ScAuC₂(102) surface (P4/nmm, tetragonal) | ML-RPBE | E_ads of NH (RPBE): -0.2 eV
amorphous Co37Fe32Ti23Si8 | ML-r²SCAN (remark: a learned potential made the glass) | formation energy relative to the pure elements: -0.1 eV per atom
R3̄ Ba₂BiSbO₆ (101̄1) on a Cmcm AgCuS (110) substrate, lattice match 2 | ML-r2SCAN+rVV10 with HSE06 band edges | Ev(Ba₂BiSbO₆) - Ev(AgCuS): -0.8 eV
strontium zinc oxysulfide(101̄0) surface (P6₃mc, hexagonal) | ML-r²SCAN | valence band maximum below the vacuum level: 5.1 eV
Zn–Ga–In–Sn–O glass (19 at.% Zn, 13.4 at.% Ga, 8.2 at.% In, 2.6 at.% Sn and 56.7 at.% O) | ML-r²SCAN (remark: a learned potential made the glass) | static dielectric constant ε0: 13
MgRh₂P₂ (I4/mmm, tetragonal) | ML-r²SCAN | plasma frequency: 3.9 eV
MnMoSeO₆ (P2₁2₁2, orthorhombic) | ML-r2SCAN+U and HSE06 | ε(0): 12
NbLaTeSe glass (atomic ratio Nb:La:Te:Se = 27:27:33:13) | ML-r²SCAN (remark: a learned potential made the glass) | static dielectric constant ε0: 22